a-Sn15.9Ba8.7Zr8.7Ge2.9O63.8 by ML-r2SCAN+rVV10 (remark: a learned potential made the glass) -> Young's modulus 87 GPa
Cu(111) on an Y2SiO5(001) substrate by ML-r2SCAN+rVV10 with HSE06 band edges -> electron barrier 3.39 eV